Surrogate-model predictions for known or invented materials

## PtRh3Ca2 in R-3m, (0001) facet
ML-r2SCAN results
work function φ: 2.62 eV

## URbO3Br in P21/m, neutral Va_Br, Br-rich
ML-r2SCAN results
E_form: 2.68 eV

## RhSeO4F in C2/c, (001) facet, from the bulk band edges
ML-r2SCAN+U results
valence band maximum below the vacuum level: 8.00 eV

## amorphous 44.7TeO₂-17.6Nb₂O₅-31.8PbO-5.9SiO₂ (mol%)
ML-r2SCAN results
remark: a learned potential made the glass
static dielectric constant: 22.6

## Fe2AgSe3 in P-3m1
ML-r2SCAN results
shear modulus of elasticity: 18.0 GPa

## non-crystalline Sn23.1Zn8.3Si4.7O63.9
ML-r2SCAN+rVV10 results
remark: a learned potential made the glass
Young modulus: 113 GPa

## WTe3O12 in P2
ML-r2SCAN results
incompressibility: 88 GPa

## amorphous Zr68P19B13 oxide
ML-r2SCAN with HSE06's shift results
remark: a learned potential made the glass; this method failed a lab check
estimated Tauc gap: 5.31 eV

## Ca6Al3GaAs8 in C2/c
ML-r2SCANh results
remark: without LO-TO splitting
highest phonon wavenumber at q = 0 (without LO–TO splitting): 368 cm-1

## Nb6Th3Hf3C4N8 in P2/m, (110) facet
ML-r2SCAN results
specific surface energy: 1.74 J m-2

## AuB in P63/mmc
ML-r2SCAN results
bulk resistivity at room temperature: 13.1 uOhm cm

## CaSi/ZnO(10-10)
ML-r2SCAN with HSE06 band edges results
remark: this method failed a lab check
E_c − E_F at the interface: -0.34 eV